Approximate values: calculated results with some random noise added.

The approximate DFT-r2SCAN result for the energy for Si-site substitution in the sixth atomic plane of Si with respect to the main interfacial site of the Si0.5Ge0.5/Si(001) heterostructure with an interfacial Ge or Si atom replaced by Pb (at a coverage of 1.69 × 10¹⁴ atoms cm⁻²) (remark: the alloy is an ordered stand-in) is 0.06 eV.
In this work, the migration energy in the (0 0 1) plane for B migration by the interstitial mechanism in LaAlO3 (R-3c, rhombohedral, charge +3) at the approximate DFT-HSE06 level is about 1.62 eV.
When the lithium-zinc pair (Li_i–Zn_Ga) in zinc-blende GaAs is treated with approximate DFT-HSE06, the binding energy of the complex for neutral defects (isolated defects minus complex) is 1.52 eV.
The approximate DFT-r2SCAN functional places the partition energy in Si0.75Ge0.25 relative to Si for the Si0.75Ge0.25/Si(001) heterostructure with an interfacial Ge or Si atom replaced by Sn (at a coverage of 1.69 × 10¹⁴ atoms cm⁻²) (remark: the alloy is an ordered stand-in) at -0.1 eV.
Going by approximate DFT-HSE06, the double donor level (1+/2+) above Ev for the vacancy-hafnium pair (V_O–Hf_Al) in rhombohedral perovskite AlLaO3 should be 3.29 eV.
We report the approximate PBE0 binding energy of the complex for (Hf_Al–Sc_Al)^1+ formed from Hf_Al^1+ + Sc_Al^0 (isolated defects minus complex) for Hf on Al's site next to Sc on Al's site in wurtzite AlN (P63mc) as about -0.63 eV.
Applied to fluorine hopping between interstitial positions in Nb (Im-3m, bcc), approximate DFT-r2SCAN gives the barrier to long-range migration in three dimensions as 0.6 eV.
Method: approximate PBE0; property: binding energy of the complex for (La_Al–O_i)^1+ formed from La_Al^0 + O_i^1+ (isolated defects minus complex); structure: the oxygen-lanthanum pair (O_i–La_Al) in α-Al2O3 (R-3c); value: 0.82 eV.
For a system consisting of the trimolybdenum phosphide/aluminum nitride (10-10) metal-semiconductor junction (remark: this method failed its lab check), the approximate r2SCAN with HSE06 band edges p-type Schottky barrier is 3.1 eV.
The Ec(LaOBr) - Ec(WSSe) that approximate r2SCAN+rVV10 with HSE06 band edges assigns to LaOBr on WSSe is about 0.77 eV.
Entry for a zirconium disulfide/W0.25Mo0.75Te2 heterobilayer (remark: unreliable, as it has next to no gap; this method failed a lab check: barrier for holes): approximate r2SCAN+rVV10 with HSE06 band edges Ev(Mo0.75W0.25Te2) - Ev(ZrS2) = 2.1 eV.
For the vacancy-gallium pair (V_Mg–Ga_Mg) in periclase (MgO), the binding energy of the complex for (Ga_Mg–V_Mg)^3- formed from Ga_Mg^1- + V_Mg^2- (isolated defects minus complex) expected from approximate PBE0 is about -0.5 eV.
For the interfacial segregation energy relative to bulk GaAs of Sc in place of Al or Ga at the interface of AlAs on GaAs(001) (1.56×10¹⁴ per cm²), approximate DFT-HSE06 yields -0.14 eV.
Going by approximate HSE06 + spin-orbit coupling, the Ev(In0.8125Ga0.1875P) - Ev(In0.4375Al0.5625As) for In0.8125Ga0.1875P/In0.4375Al0.5625As on InP(001) should be about -0.1 eV.
Applied to H_i at the InAs/GaSb(001) heterointerface (at a coverage of 1.33 × 10¹⁴ atoms cm⁻²), approximate DFT-r2SCAN gives the interfacial segregation energy relative to bulk InAs as about -0.06 eV.
Using approximate DFT-r2SCAN, we find that the change in the band offsets of Si0.75Ge0.25 relative to Si for O_i at the Si0.75Ge0.25/Si(110) heterointerface (at a coverage of 1.19 × 10¹⁴ atoms cm⁻²) (remark: the alloy is an ordered stand-in) is about 0.02 eV.
